# Machine-learning estimates for possibly hypothetical materials

| Compound | Symmetry | Case | Method | Remark | Result |
|---|---|---|---|---|---|
| RbSi2P3 | C2/c | P migration by the interstitial mechanism, path: the easiest | ML-r2SCAN+rVV10 on a learned potential's paths | - | migration energy barrier 0.62 eV |
| triclinic BiMg₃O₅ | P1 | (210) facet, from the bulk band edges | ML-HSE06 | - | ionization energy 5.63 eV |
| orthorhombic SrSO₄ | Pnma | Cl substituting for O, in the growth that favours it most | ML-r2SCAN with HSE06 band edges | further charges may be stable | midgap formation energy 2.23 eV |
| orthorhombic LaFeO₃ (100)/SiO₂ (110) [I4̄2d] stack, coincidence cell 2 | - | - | ML-r2SCAN+rVV10 with HSE06 band edges | - | valence band offset ΔE_v (positive if lower in SiO₂) 2.51 eV |
| cubic PtSc₂S₄ | Pm3̄m | - | ML-HSE06 | - | predicted energy band gap 0.14 eV |
| double perovskite Tl₂NiMnO₆ | - | - | ML-r2SCAN+U | - | predicted energy band gap 0.69 eV |
| ZrGa2Ge | I-4m2 | - | ML-r2SCAN | - | modulus of rigidity 72 GPa |
| interface of Ga₀.₈₇₅In₀.₁₂₅As with GaSb₀.₈₁₂₅As₀.₁₈₇₅ (substrate: In₀.₁₂₅Ga₀.₈₇₅As(001)) | - | - | ML-HSE06 + SOC | this method failed a lab check | valence band offset ΔE_v (positive if lower in GaAs₀.₁₈₇₅Sb₀.₈₁₂₅) -0.89 eV |
| LiGaTiGeO6 | P1 | - | ML-r2SCAN | - | optical permittivity ε_opt 4.04 |
| tetragonal Mn₉Ga₈S₂₀ | I4/m | - | ML-r2SCAN | without LO-TO splitting | highest Γ-point phonon frequency 372 cm⁻¹ |
| HfSe₃ homobilayer | - | - | ML-r2SCAN+rVV10 | this method failed a lab check | separation energy per unit area 0.339 J/m2 |
| tetragonal Y₂Cu₂O₂SeS | P4mm | - | ML-r2SCAN | without LO-TO splitting | highest Γ-point phonon frequency 528 cm⁻¹ |
| La (111)/scheelite-structured BaWO₄ (001) | - | - | ML-r2SCAN+rVV10 with HSE06 band edges | - | E_c − E_F at the interface 1.07 eV |
| monoclinic AgBeGaTe₃ | Cm | - | ML-r2SCAN | - | modulus of rigidity 23.2 GPa |
| SrLaCuTeSe2 | Cmcm | - | ML-r2SCAN+rVV10 | - | E_f -1.68 eV/atom |
| Sb₃₃Se₆₇ glass | - | - | ML-HSE06 | a learned potential made the glass | predicted bandgap without tail states 1.46 eV |
| orthorhombic Ba₂Nb₂O₇ | Cmc2₁ | H in an interstitial position | ML-DD-RSH-CAM | further charges may be stable | (0/-) CTL above the VBM 4.97 eV |
| tetragonal Pd₂AgAu | P4/mmm | (103) facet | ML-RPBE | - | adsorption energy of atomic hydrogen at the GGA-RPBE level -0.29 eV |
| monolayer BiOBr on Cu(111) | - | - | ML-r2SCAN+rVV10 with HSE06 band edges | this method failed a lab check | E_c − E_F at the interface -0.41 eV |
| triclinic Sr₂WO₅ | P1 | - | ML-HSE06 | - | static ε_r 11.2 |
| Tl2ZnZrO6 | Ibca | (111) surface | ML-r2SCAN | - | ionization energy 6.42 eV |
| orthorhombic Th₄NiBC₂ | Fmm2 | - | ML-r2SCAN | - | predicted energy band gap 0.00 eV |
| amorphous SiO₂/HfO₂ stack with an oxide layer whose cations are 75% thorium and 25% tungsten | - | - | ML-r2SCAN | a learned potential made the glass; this method failed a lab check; the HfO2 is largely crystalline | ΔV_th -0.311 V |
| cubic Bi₃₀Pt₃Rh₅Au₂ | Pm3̄n | neutral Bi vacancy, Bi-rich | ML-r2SCAN | - | E_form 0.82 eV |